According to ML-r²SCAN, the Y–Ru exchange defect in yttrium ruthenate pyrochlore (charge: 0) has an antisite pair formation energy (nearby sites) of 2.93 eV.
According to ML-r²SCAN, the Ni–Ba exchange defect in tetragonal Ni5Ba7 in #107 (charge: 0) has an antisite pair formation energy (nearby sites) of 2.99 eV.
According to ML-r²SCAN, the Mo–Al exchange defect in orthorhombic MoFe14Al in #65 (charge: 0) has an antisite pair formation energy (nearby sites) of 0.02 eV.
According to ML-r²SCAN, the Ni–Sc exchange defect in triclinic Ba4Sc3Ni6Ge3Pt in #1 (charge: 0) has an antisite pair formation energy (nearby sites) of 1.96 eV.
According to ML-r²SCAN, the Co–O exchange defect in tetragonal O5Co3 in #140 (charge: 0) has an antisite pair formation energy (nearby sites) of 7.23 eV.
According to ML-r²SCAN, the La–K exchange defect in tetragonal KLaTe4 in #125 (charge: 0) has an antisite pair formation energy (nearby sites) of 0.74 eV.
According to ML-r²SCAN, the W–Cr exchange defect in monoclinic CrWO6 in #14 (charge: 0) has an antisite pair formation energy (nearby sites) of 1.13 eV.
At the ML-r2SCAN+rVV10 level, Cu and Na on each other's sites in Na2Cu2UTe4 in C2/m (charge: 0) shows an antisite pair formation energy (nearby sites) of 1.14 eV.
At the ML-r2SCAN+rVV10 level, the As–S exchange defect in rhombohedral arsenic monosulfide in #166 (charge: 0) shows an antisite pair formation energy (nearby sites) of 1.06 eV.
At the ML-r²SCAN level, the Ge–Te exchange defect in hexagonal SrMgGe2TeO9 in #188 (charge: 0) shows an antisite pair formation energy (nearby sites) of 1.29 eV.
According to ML-r²SCAN, the Pd–Ba exchange defect in rhombohedral Ba2Pd6SnP in #166 (charge: 0) has an antisite pair formation energy (nearby sites) of 3.78 eV.
According to ML-r²SCAN, Ta and Y on each other's sites in YTa4S8 in P63/mmc (charge: 0) has an antisite pair formation energy (nearby sites) of 3.52 eV.
According to ML-r²SCAN, the Ir–Pd exchange defect in cubic IrPd3 in #225 (charge: 0) has an antisite pair formation energy (nearby sites) of 0.11 eV.
At the ML-r²SCAN level, the Pt–W exchange defect in tetragonal WPt2 in #139 (charge: 0) shows an antisite pair formation energy (nearby sites) of 1.62 eV.
At the ML-r2SCAN+rVV10 level, the Ag–Ir exchange defect in monoclinic Sr8IrAg2 in #12 (charge: 0) shows an antisite pair formation energy (nearby sites) of 0.06 eV.
According to ML-r2SCAN+rVV10, As and Sb on each other's sites in In4SbAs3 in P-43m (charge: 0) has an antisite pair formation energy (nearby sites) of -0.18 eV.
According to ML-r²SCAN, the H–N exchange defect in triclinic C8H11N5O4 in #2 (charge: 0) has an antisite pair formation energy (nearby sites) of 0.87 eV.
According to ML-r²SCAN, the Al–Fe exchange defect in orthorhombic FeCo6Al5 in #65 (charge: 0) has an antisite pair formation energy (nearby sites) of 0.02 eV.
According to ML-r²SCAN, the Ag–Hf exchange defect in cubic Hf2Ag21B6 in #225 (charge: 0) has an antisite pair formation energy (nearby sites) of 1.02 eV.
According to ML-r²SCAN, the Al–Nb exchange defect in tetragonal ScNb2Al4 in #139 (charge: 0) has an antisite pair formation energy (nearby sites) of 1.90 eV.
According to ML-r²SCAN, the Hg–Tl exchange defect in cubic SmScHgTl in #216 (charge: 0) has an antisite pair formation energy (nearby sites) of -0.04 eV.
At the ML-r²SCAN level, the Sc–Ni exchange defect in cubic Ni2ScS4 in #227 (charge: 0) shows an antisite pair formation energy (nearby sites) of 0.87 eV.
According to ML-r²SCAN, F and O on each other's sites in Sn3(NbO4)F3 in R3 (charge: 0) has an antisite pair formation energy (nearby sites) of 0.93 eV.
At the ML-r²SCAN level, the Ge–Sr exchange defect in tetragonal Sr3Ge2 in #127 (charge: 0) shows an antisite pair formation energy (nearby sites) of 3.59 eV.
At the ML-r2SCAN+rVV10 level, Te and Ga on each other's sites in Ga6SnTe10 in C2 (charge: 0) shows an antisite pair formation energy (nearby sites) of 2.23 eV.
At the ML-r²SCAN level, the Ti–Si exchange defect in orthorhombic titanium monosilicide in #62 (charge: 0) shows an antisite pair formation energy (nearby sites) of 4.57 eV.
At the ML-r²SCAN level, Pt and V on each other's sites in VPtSi in Pnma (charge: 0) shows an antisite pair formation energy (nearby sites) of 1.99 eV.
At the ML-r²SCAN level, the Hf–Cu exchange defect in rhombohedral CuHf6N4 in #166 (charge: 0) shows an antisite pair formation energy (nearby sites) of 3.71 eV.
At the ML-r²SCAN level, the Te–W exchange defect in trigonal K2W3O9(TeO3) in #159 (charge: 0) shows an antisite pair formation energy (nearby sites) of 1.67 eV.
At the ML-r²SCAN level, S and Ni on each other's sites in NiS2O7 in P21 (charge: 0) shows an antisite pair formation energy (nearby sites) of 5.04 eV.
At the ML-r²SCAN level, the Be–Zr exchange defect in tetragonal Be4ZrN4 in #87 (charge: 0) shows an antisite pair formation energy (nearby sites) of 2.63 eV.
At the ML-r²SCAN level, Rh and Sc on each other's sites in ScRhW3O12 in R-3 (charge: 0) shows an antisite pair formation energy (nearby sites) of 0.83 eV.